Properties predicted by machine learning (not calculations).

ML-r2SCAN+rVV10 run on amorphous 50ZrO2–26BaO–24SiO2 (mol%) (remark: a learned potential made the glass) finished: density = 4.7 g/cm³
ML-r2SCAN+rVV10 run on amorphous La57Bi43 oxide (remark: a learned potential made the glass) finished: density = 7.0 g/cm³
ML-r2SCAN+rVV10 run on amorphous 88.9MgO–11.1Bi2O3 (mol%) (remark: a learned potential made the glass) finished: density = 4.8 g/cm³
ML-r2SCAN+rVV10 run on amorphous 73.4SnO2–15.8Al2O3–10.8In2O3 (mol%) (remark: a learned potential made the glass) finished: density = 6.0 g/cm³
ML-r2SCAN+rVV10 run on amorphous Ti80Co20 oxide (remark: a learned potential made the glass) finished: density = 4.2 g/cm³
ML-DFT-r2SCAN run on amorphous Cr73Zn15W5Co7 (remark: a learned potential made the glass) finished: density = 7.6 g/cm³
ML-DFT-r2SCAN run on amorphous Si48Cu52 (remark: a learned potential made the glass) finished: density = 5.5 g/cm³
ML-r2SCAN+rVV10 run on amorphous LaON0.333 (remark: a learned potential made the glass) finished: density = 6.1 g/cm³
ML-r2SCAN+rVV10 run on amorphous 75.3ZrO2–17.2BaO–7.5Al2O3 (mol%) (remark: a learned potential made the glass) finished: density = 5.1 g/cm³
ML-r2SCAN+rVV10 run on amorphous 29.9Al2O3–55.6SiO2–9Y2O3–5.6CaO (mol%) (remark: a learned potential made the glass) finished: density = 3.1 g/cm³
ML-r2SCAN+rVV10 run on amorphous As49Se14Te27S10 (remark: a learned potential made the glass) finished: density = 4.8 g/cm³
ML-r2SCAN+rVV10 run on amorphous 71.4HfO2–9.9Sc2O3–18.7ZrO2 (mol%) (remark: a learned potential made the glass) finished: density = 8.0 g/cm³
ML-r2SCAN+rVV10 run on amorphous 67Ga2O3–26In2O3–7Al2O3 (mol%) (remark: a learned potential made the glass) finished: density = 5.6 g/cm³
ML-r2SCAN+rVV10 run on amorphous 50Nb2O5–50Bi2O3 (mol%) (remark: a learned potential made the glass) finished: density = 6.6 g/cm³
ML-DFT-r2SCAN run on amorphous Co63B21Nb11Zr5 (remark: a learned potential made the glass) finished: density = 8.2 g/cm³
ML-r2SCAN+rVV10 run on amorphous P67Zr25Ti8 oxide (remark: a learned potential made the glass) finished: density = 3.2 g/cm³
ML-r2SCAN+rVV10 run on amorphous B0.59Al0.41O1.036N0.309 (remark: a learned potential made the glass) finished: density = 2.5 g/cm³
ML-r2SCAN+rVV10 run on amorphous Si50Al33Ca17 oxynitride with 86% N (remark: a learned potential made the glass) finished: density = 3.0 g/cm³
ML-r2SCAN+rVV10 run on amorphous Ge95Ti5 oxide (remark: a learned potential made the glass) finished: density = 3.6 g/cm³
ML-DFT-r2SCAN run on amorphous Fe43B47Ni10 (remark: a learned potential made the glass) finished: density = 6.8 g/cm³
ML-DFT-r2SCAN run on amorphous Co54Zr40B6 (remark: a learned potential made the glass) finished: density = 7.6 g/cm³
ML-r2SCAN+rVV10 run on amorphous 29.9P2O5–53.2ZnO–16.9SnO2 (mol%) (remark: a learned potential made the glass) finished: density = 4.0 g/cm³
ML-r2SCAN+rVV10 run on amorphous 85B2O3–15Sc2O3 (mol%) (remark: a learned potential made the glass) finished: density = 2.2 g/cm³
ML-r2SCAN+rVV10 run on amorphous P0.57Lu0.43O1.145N0.617 (remark: a learned potential made the glass) finished: density = 5.6 g/cm³